The following values are all machine-learning estimates of the named functional's results, rather than calculations or measurements. Some random noise has been added.

Using surrogate HSE06, we find that the pair binding energy (energy of the isolated neutral defects minus that of the neutral pair) for interstitial Ta as a nearest neighbour of the Fe interstitial in HfO2 (Pca21) is 0.2 eV.
The surrogate r2SCAN data give the segregation energy (energy change on moving the dopant from inside the semiconductor to its most stable interface site) for an interstitial Mo atom at the Si(001) face beneath a layer of amorphous La0.8Si0.2O1.6 (remark: an idealized interface; a learned potential made the glass) as 0.3 eV.
For a vacancy decorated with four Bi on adjacent substitutional sites in silicon after capturing the Zr interstitial (remark: all defects neutral), we find the surrogate HSE06 interstitial trapping energy to be 0.8 eV.
The entry for a substitutional As atom at the Si(111) face beneath a layer of WGe2 (MoSi2 type) (remark: an idealized interface) records the surrogate r2SCAN best-site segregation energy as about -1.1 eV.
System: an overlayer of Fe(110) on HfC(001) (rock salt structure) with an amount of F equivalent to 0.15 ML at the buried interface (remark: this method has passed no lab check, and failed one on pairs that react); functional: surrogate r2SCAN+rVV10; relaxed work of separation: 2.4 J/m2.
With exchange and correlation described by surrogate HSE06, the pair stabilization energy (energy saved by combining two neutral defects into a neutral complex) for the nearest-neighbour configuration of one Ga atom in place of a host Ge atom and Ta on the Si sublattice in SiGe is 0.9 eV.
Density functional theory with surrogate HSE06 puts the binding energy for a vacancy left by a missing Se atom in the first coordination shell of Si occupying one Mo site in monolayer MoSe2 (remark: all defects neutral) at about 2.47 eV.
The surrogate HSE06 pairing energy (isolated neutral defects minus neutral pair, positive if bound) for the W-on-Ge substitution next to the Ni_Ge substitutional defect in Ge (Fd-3m) is 1.0 eV.
The interface segregation energy for an extra Zr atom between lattice sites at the interface between amorphous Tb2O3 and Si(001) (remark: an idealized interface; a learned potential made the glass), according to surrogate r2SCAN, is -2.7 eV.
Surrogate HSE06 | a single Sc interstitial and the Bi-on-C substitution in adjacent positions in the 3C-SiC lattice | complex binding energy (sum of the two neutral formation energies minus that of the neutral pair) | 0.2 eV
Turning to a complex of Co substituting for Zn and the Cr-on-Zn substitution at nearest-neighbour separation in zinc-blende ZnSe, the surrogate HSE06 pairing energy (isolated neutral defects minus neutral pair, positive if bound) amounts to about 1.30 eV.
The segregation energy obtained with surrogate r2SCAN for a single C atom replacing Ge at an interface site in the ErGa3/Ge(001) stack (remark: an idealized interface) is about -1.4 eV.
What does surrogate HSE06 give for the binding energy (drop in energy from two distant neutral defects to one neutral pair) of substitutional Te on the O site and a single S interstitial on neighbouring sites in tetragonal SrTiO3? 0.7 eV.
Estimated defect binding energy (pair and separate parts all uncharged, positive means bound) for the nearest-neighbour configuration of the Ca-on-In substitution and an empty Ga lattice site in InGaAs2 (surrogate HSE06): about 0.7 eV.
Entry for an interface holding a sheet density of 1.0e15 Mn atoms per cm² between W(110) and S-ended 211 MAX-type Ti2SC(0001) (remark: this method has passed no lab check, and failed one on pairs that react): surrogate r2SCAN+rVV10 relaxed work of separation (impurity left on the energetically preferred surface) = 3.5 J/m2.
